Estimated by a model fitted to DFT

C (Fd-3m), B on C's site next to Zn on C's site
functional: ML-predicted HSE06
remark: shallow levels aren't counted
ε(0/-) − Ev: 1.6 eV

2H-S2W (P63/mmc), selenium–rhenium defect pair (Se_S–Re_W)
functional: estimated HSE06
pair binding energy for Re_W^{+} + Se_S^{0} → (Re_W–Se_S)^{+} (energy cost of separating the pair): -0.11 eV

polar orthorhombic HfO2 (Pca21), strontium–sodium defect pair (Sr_Hf–Na_Hf)
functional: surrogate HSE06
pair binding energy for neutral defects (energy cost of separating the pair): 1.28 eV

4H-CSi (P63mc), tellurium–nitrogen defect pair (Te_Si–N_Si)
functional: surrogate HSE06
pair binding energy for N_Si^{0} + Te_Si^{0} → (N_Si–Te_Si)^{0} (energy cost of separating the pair): 1.33 eV

GaInO4Zn (P2/m), manganese–hafnium defect pair (Mn_Ga–Hf_In), an ordered alloy
functional: estimated HSE06
remark: shallow levels aren't counted
ε(2+/+) − Ev: 0.83 eV

HfO4Zr (Pc), nitrogen–scandium defect pair (N_i–Sc_Hf), an ordered alloy
functional: ML-predicted HSE06
pair binding energy for neutral defects (energy cost of separating the pair): 2.26 eV

MgO, strontium–sulfur defect pair (Sr_Mg–S_O)
functional: ML-predicted HSE06
remark: shallow levels aren't counted
ε(3+/2+) − Ev: 0.33 eV

Si, lithium–iron defect pair (Li_i–Fe_i)
functional: ML-predicted HSE06
pair binding energy for neutral defects (energy cost of separating the pair): 0.17 eV

InP, hafnium–carbon defect pair (Hf_In–C_P)
functional: estimated HSE06
pair binding energy for C_P^{-} + Hf_In^{+} → (C_P–Hf_In)^{0} (energy cost of separating the pair): 0.42 eV

rutile GeO2 (P42/mnm), magnesium–arsenic defect pair (Mg_Ge–As_Ge)
functional: ML-predicted HSE06
remark: shallow levels aren't counted
ε(+/0) − Ev: 0.47 eV

fluorite CaF2, vacancy–niobium defect pair (v_F–Nb_Ca)
functional: ML-HSE06
remark: shallow levels aren't counted
ε(+/0) − Ev: 7.31 eV

alpha-Al2O3, hydrogen–arsenic defect pair (H_i–As_Al)
functional: ML-estimated HSE06
pair binding energy for EF = Ev + Eg/2 (energy cost of separating the pair): 0.75 eV

O2Zr (P42/nmc), interstitial ruthenium (Ru_i) diffusion, tetragonal, neutral
functional: estimated HSE06
migration barrier: 2.02 eV

beta-Ga2O3 (C2/m), Ca on Ga's site next to Se on O's site
functional: ML-predicted HSE06
remark: shallow levels aren't counted
ε(4+/3+) − Ev: 0.61 eV

O3SrTi (I4/mcm), interstitial nitrogen (N_i) diffusion, tetragonal, -3 charge state
functional: ML-predicted HSE06
migration barrier: 1.64 eV

zinc-blende GaAs (F-43m), Ba on Ga's site next to Be on Ga's site
functional: ML-estimated HSE06
pair binding energy for Ba_Ga^{0} + Be_Ga^{-} → (Ba_Ga–Be_Ga)^{-} (energy cost of separating the pair): 0.46 eV

GaN, vacancy–fluorine defect pair (v_N–F_N)
functional: ML-estimated HSE06
remark: shallow levels aren't counted
ε(+/0) − Ev: 2.98 eV

SiO2 (P3221), Fe migration by the interstitial mechanism, α-quartz, charge 0
functional: estimated r2SCAN
migration barrier: 0.25 eV

β-N4Si3, oxygen–gallium defect pair (O_i–Ga_Si)
functional: surrogate HSE06
pair binding energy for Ga_Si^{0} + O_i^{0} → (Ga_Si–O_i)^{0} (energy cost of separating the pair): 0.49 eV

La2O3 (P-3m1), diffusion of oxygen-site tellurium via oxygen vacancies, hexagonal, -2 charge state
functional: ML-estimated r2SCAN
migration barrier: 3.28 eV

hafnon (HfO4Si), yttrium–silver defect pair (Y_Hf–Ag_Hf)
functional: ML-predicted HSE06
remark: shallow levels aren't counted
ε(2-/3-) − Ev: 2.02 eV

CdTe, fluorine–chlorine defect pair (F_Te–Cl_Te)
functional: surrogate HSE06
pair binding energy for neutral defects (energy cost of separating the pair): 0.69 eV

Sc2O3 (Ia-3), Fe migration by the interstitial mechanism, bixbyite, charge +1
functional: ML-predicted r2SCAN
migration barrier: 0.86 eV

GaSb, vanadium interstitial complexed with a hydrogen interstitial
functional: ML-estimated HSE06
pair binding energy for neutral defects (energy cost of separating the pair): 1.46 eV